Estimates, from a fitted model

Each compound, then its ML-estimated fundamental band gap [eV]
Ta2CrBr2O11 = 2.68
Al0.18Ga0.82P = 2.31
TeCd0.15Hg0.85 = 0.14
LiLaGeTe4 = 0.82
Sc1.99V0.01O2Se = 2.57
Hf0.97Zr0.03O2 (P21/c, No. 14) = 5.63
AgC3H2O = 2.87
Zr0.29Ti0.71S3 = 1.21